YNiHgBi2Sb (#31), (010) facet by ML-GGA-PBEsol => E$_{surf}$ 0.4 J m-2
trigonal GeS$_{2}$O$_{6}$F$_{2}$ (P-3) by ML-r2SCAN+U+rVV10 => shear modulus G 13 GPa
t-ZrO$_{2}$(100)/cubic ZrO$_{2}$(111), fit 3 by ML-r2SCAN+rVV10 with HSE06 band edges => barrier height for holes going from the film to the substrate -0.2 eV
tetragonal Ca-Pt-Al-Fe compound Ca$_{2}$Pt$_{4}$AlFe$_{3}$ (P-4m2) by ML-r²SCAN => shear modulus G 36 GPa
Zr3Ir on Si(001), with segregated Mg by ML-r2SCAN with HSE06 band edges (remark: this method failed a lab check) => n-type SBH 0.3 eV
a-TiHfAlO$_{x}$ (Ti:Hf:Al = 45:37:18) by ML-r2SCAN+rVV10 (remark: a learned potential made the glass) => modulus of elasticity in tension 138 GPa
orthorhombic lithium samarium yttrium telluride (LiSm$_{2}$YTe$_{5}$) (Fddd), neutral Te vacancy defect, Te-rich chemical potentials by ML-r2SCAN+rVV10 => ΔE$_{f}$ 3.6 eV
monoclinic CdCu$_{2}$GeTe$_{4}$ (Pc) by ML-HSE => predicted bandgap energy 0.8 eV
tetragonal Mg-Cu-Ga-Al compound Mg$_{2}$CuGa$_{3}$Al$_{4}$ (P-4m2) by ML-r²SCAN => formation energy from the elements -0.1 eV/atom
a-Zr–H (66 at.% Zr and 34 at.% H, density 1.372 g/cm³) by ML-r2SCAN+rVV10 (remark: a learned potential made the glass) => ΔE$_{form}$ -0.3 eV/atom
tetragonal Zr$_{4}$H$_{6}$HgN$_{8}$ (I4$_{1}$/a), (100)-oriented surface, from the bulk band edges by ML-HSE => ionization potential (IP) 4.9 eV
Pm-3m ZrIr3(100) on I4/mmm Ca4P2O(001) by ML-r2SCAN+rVV10 (remark: this method failed a lab check) => interfacial work of separation 2.3 J m-2
tetragonal mercury beryllium telluride (Hg$_{3}$BeTe$_{4}$) (I-42m) by ML-r2SCAN+rVV10 => bulk modulus B 47 GPa
triclinic C$_{15}$H$_{16}$O$_{2}$S$_{2}$ (P-1) by ML-r2SCAN+rVV10 => bulk modulus B 12 GPa
P63/mmc LiNbO2(0001) on F-43m GaN(111)A by ML-r2SCAN+rVV10 with HSE06 band edges => barrier height for holes going from LiNbO$_{2}$ to GaN 1.6 eV
Co–Fe–Ta–B amorphous alloy (52 at.% Co, 36 at.% Fe, 6 at.% Ta and 6 at.% B) by ML-r²SCAN (remark: a learned potential made the glass) => gravimetric density 9.1 g/cm³
tetragonal nickel platinum phosphide (Ni$_{4}$Pt$_{2}$P) (P4/mmm) by ML-r²SCAN => Drude plasma energy ħΩ_p 4.5 eV
Ta-terminated Ta$_{2}$N(0001) covered by Pb(001) by ML-r2SCAN+rVV10 (remark: this method failed a lab check) => interfacial work of separation 2.6 J m-2
face-centered cubic Pt, Ba at infinite dilution by ML-r²SCAN => solution energy E$_{sol}$ (elemental solute reference) 1.4 eV
Sn4Te3O (R-3m) by ML-HSE => predicted bandgap energy 0.0 eV
orthorhombic sodium lanthanum zirconium oxide (NaLaZr$_{2}$O$_{6}$) (Imm2) by ML-r²SCAN => clamped-ion permittivity ε$_{∞}$ computed with the r2SCAN functional 4.4
Ta6Cu15Y7 (R-3m) by ML-r²SCAN => predicted bandgap energy 0.0 eV
BaZn2(PO4)2 (P21/c), Cl on O's site by ML-r2SCAN with HSE06 band edges (remark: further charges may be stable) => (1+/0) defect level above the top of the valence band 4.1 eV
orthorhombic Y-Mg-Fe compound YMg$_{5}$Fe$_{2}$ (Immm), (110)-oriented surface by ML-r²SCAN => H$_{2}$O adsorption energy (r2SCAN) -0.7 eV